Rough figures, taken from calculations and perturbed at random.

At the approximate HSE06 hybrid DFT level, the partition energy (inside Al0.25Ga0.75N less inside GaN) for a substitutional Fe impurity (Al or Ga site) at the Al$_{0.25}$Ga$_{0.75}$N/GaN(0001) interface (2.85×10¹⁴ per cm²) is about -0.1 eV.
Here the partition energy (inside Ge less inside Si) for Te in place of Ge or Si at the interface of Ge on Si(110) (1.59×10¹⁴ per cm²) is given by approximate r2SCAN meta-GGA as -0.11 eV.
The approximate HSE06 hybrid DFT data give the partition energy (inside Si0.75Ge0.25 less inside Si) for selenium substituted for germanium or silicon at the interface of Si$_{0.75}$Ge$_{0.25}$ grown on Si(110) (1.19×10¹⁴ per cm²) (remark: the alloy is an ordered stand-in) as -0.1 eV.
Entry for Te in place of As or P at the interface of In0.5Ga0.5As on InP(001) (1.43×10¹⁴ per cm²): approximate HSE06 hybrid DFT partition energy (inside In0.5Ga0.5As less inside InP) = -0.22 eV.
We report the approximate HSE06 hybrid DFT partition energy (inside Si0.5Ge0.5 less inside Ge) for Si$_{0.5}$Ge$_{0.5}$ on Ge(001) with a substitutional P impurity (Ge or Si site) at the interface (1.55×10¹⁴ per cm²) (remark: the alloy is an ordered stand-in) as -0.3 eV.
